Output of a DFT surrogate for real and hypothetical materials:

| formula | theory | remark | work of separation [J/m²] |
|---|---|---|---|
| BiPO4(10-10)/SiO2(001) [I-42d] | ML-r2SCAN+rVV10 | this method failed a lab check | 1.75 |
| In(101)/CaSnF6(01-12) | ML-r2SCAN+rVV10 | this method failed a lab check | 0.23 |
| Ti8Se3(001)/Cu2CdSnS4(001) | ML-r2SCAN+rVV10 | this method failed a lab check | 2.82 |
| R32 Ni3S2(01-12) on P63/mmc WSe2(0001) | ML-r2SCAN+rVV10 | this method failed a lab check | 0.46 |
| Na2PtO2(010)/orthorhombic CsPbBr3(010), lattice match 2 | ML-r2SCAN+rVV10 | this method failed a lab check | 0.73 |
| P213 CoSi(111) on P2/c ScTaO4(010) | ML-r2SCAN+rVV10 | this method failed a lab check | 1.43 |
| Al(100)/cubic LaAlO3(110) | ML-r2SCAN+rVV10 | this method failed a lab check | 1.24 |
| Fm-3m K2O(111) on Pbam Ca2SnO4(010) | ML-r2SCAN+rVV10 | this method failed a lab check | 1.10 |
| ErMg(111)/Pr2O2Te(103) | ML-r2SCAN+rVV10 | this method failed a lab check | 1.43 |
| NaErS2(10-14)/Au(111) | ML-r2SCAN+rVV10 | this method failed a lab check | 1.01 |
| La2Si2O7(001)/SnO2(101) | ML-r2SCAN+rVV10 | this method failed a lab check | 1.67 |
| tetragonal MoO2(100)/Sr3SiO5(101) | ML-r2SCAN+rVV10 | this method failed a lab check | 1.72 |
| GeS(001)/La2Hf2O7(110) | ML-r2SCAN+rVV10 | this method failed a lab check | 0.61 |
| P-4m2 AlGaAs2(100) [zincblende (110)] on R-3 MgTiO3(01-12) | ML-r2SCAN+rVV10 | this method failed a lab check | 0.94 |
| MoO3(100)/Zr5Al3C(10-10) | ML-r2SCAN+rVV10 | this method failed a lab check | 3.20 |
| cubic ZnS(110)/CaS(100), lattice match 2 | ML-r2SCAN+rVV10 | this method failed a lab check | 0.38 |
| Fm-3m YSb(100) on P4mm BaTiO3(100) | ML-r2SCAN+rVV10 | this method failed a lab check | 1.15 |
| Fm-3m La(100) on I4/mmm Sr2TiO4(001) | ML-r2SCAN+rVV10 | this method failed a lab check | 1.45 |
| LaS(100)/WS2(0001) | ML-r2SCAN+rVV10 | this method failed a lab check | 0.84 |
| I4/mmm In(101) on P31c Si3N4(10-10) | ML-r2SCAN+rVV10 | this method failed a lab check | 1.65 |
| YTaO4(001)/V2O5(100) [C2/c] | ML-r2SCAN+rVV10 | this method failed a lab check | 1.46 |
| AgGaSe2(101)/RbHoSe2(10-14) | ML-r2SCAN+rVV10 | this method failed a lab check | 0.51 |
| Imma MgB7(010) on Fm-3m Cu(110), fit 2 | ML-r2SCAN+rVV10 | this method failed a lab check | 2.92 |
| La2Hf2O7(110)/LaOF(101), lattice match 2 | ML-r2SCAN+rVV10 | this method failed a lab check | 1.01 |
| P-3m1 Sb2Te(0001) on Pbcn CaNb2O6(100) | ML-r2SCAN+rVV10 | this method failed a lab check | 0.35 |
| MgI2(01-11)/AlTaO4(010), lattice match 2 | ML-r2SCAN+rVV10 | this method failed a lab check | 0.61 |
| SiGe(110)/ZnGa2O4(111) | ML-r2SCAN+rVV10 | this method failed a lab check | 2.26 |
| P21/m V2O5(001) on P21/c Ag2SiS3(001) | ML-r2SCAN+rVV10 | this method failed a lab check | 0.29 |
| Pm-3m BaNbO3(100) on Fm-3m HfO2(110) | ML-r2SCAN+rVV10 | this method failed a lab check | 1.94 |
| P-4m2 Ga2AsP(100) [zincblende (110)] on P4/nmm AgLaOS(001) | ML-r2SCAN+rVV10 | this method failed a lab check | 1.09 |
| cubic CdS(110)/YCuS2(100) | ML-r2SCAN+rVV10 | this method failed a lab check | 0.64 |
| Hf2N2S(0001)/BaGeF6(01-12) | ML-r2SCAN+rVV10 | this method failed a lab check | 0.63 |